Estimates, from a fitted model

# ML-estimated bulk modulus [gigapascals]; ML-estimated T_m [K]
Hg0.1078In0.4312Nb3Te4 is 72 1600
VMg₄ is 50 980
Pbam YNi2O5 is 168 1600
cubic Gd₀.₁Fe₃Al₁.₉Si₃O₁₂ (Ia3̄d, No. 230) is 177 1800
Ca₃Sc₂Si₂Sb₂O₁₅ is 132 1900
CuNiS₂ is 90 1100
KCd7Ge3P9 is 56 1100
InO is 93 1600